We used a machine-learned model to estimate what the named method would give for every value below; these are not calculations or measurements. Some random noise has been added.

Modelling one nickel atom adsorbed on the sheet next to an extra cobalt atom on the monolayer in single-layer WS₂ with estimated HSE06, one finds that the pair binding energy (neutral charge states, negative if unbound) is 1.5 eV.
Based on estimated HSE06, the pairing energy (isolated defects minus complex) for neutral defects for Ru on Si's site next to Zr on Si's site in zinc-blende SiGe (F-43m, an ordered alloy) is estimated at 0.66 eV.
The predicted pair binding energy (energy cost of separating the pair) for neutral pair from neutral constituents for a C-on-B substitution complexed with a Nb-on-B substitution in zinc blende BAs, using estimated HSE06, is 1.12 eV.
The estimated r²SCAN number for the segregation energy (best interface site versus semiconductor bulk, negative values favour pile-up) of zirconium at an interstitial site at the interface between ScGe (CrB type) and SiGe (001) (remark: an idealized interface) is -1.10 eV.
